Output of a DFT surrogate for materials that may not exist.

ML-DFT-r2SCAN run on tetragonal La2SmSb5Pd5Rh (P-4m2) finished: enthalpy of formation = -0.95 eV atom⁻¹
ML-r²SCAN+rVV10 run on triclinic C10H4BrMnO4Mo (P-1) finished: enthalpy of formation = -0.33 eV atom⁻¹
ML-r²SCAN+rVV10 run on Sn2Ge9Te12Pb (R3m) finished: enthalpy of formation = -0.10 eV atom⁻¹
ML-DFT-r2SCAN run on tetragonal Zn4SbSe2Br (I-42m) finished: enthalpy of formation = -0.57 eV atom⁻¹
ML-DFT-r2SCAN run on rhombohedral Ta11B2C11N6 (R-3m) finished: enthalpy of formation = -0.68 eV atom⁻¹
ML-r²SCAN+U run on Y2NiB8O16 (Pbam) finished: enthalpy of formation = -2.89 eV atom⁻¹
ML-r²SCAN+rVV10 run on orthorhombic InPt2Ge (Pmmn) finished: enthalpy of formation = -0.53 eV atom⁻¹
ML-r²SCAN+U run on A-site-ordered perovskite Mn4Cu3GdO12 finished: enthalpy of formation = -1.85 eV atom⁻¹